Surrogate-model predictions

monoclinic hafnia, pair made of interstitial C and Hf-site In
functional: ML-predicted HSE06
remark: shallow levels aren't counted
E(4-/3-) - E_VBM: 5.52 eV